Output of a DFT surrogate for real and hypothetical materials.

ML-r2SCAN+rVV10 predicts that triclinic PtSnO₃(CO₃) (P1) has a predicted VBM–CBM gap of 1.24 eV.

ML-r2SCAN+rVV10 gives monoclinic C₃H₈BrNPt (P2₁/c) a predicted VBM–CBM gap of 2.89 eV.

ML-r2SCAN+rVV10 predicts that TiHfTe4 (P-1) has a predicted VBM–CBM gap of 0.00 eV.

ML-DFT-r2SCAN predicts that orthorhombic Co₃NiAs₂ (Amm2) has a predicted VBM–CBM gap of 0.00 eV.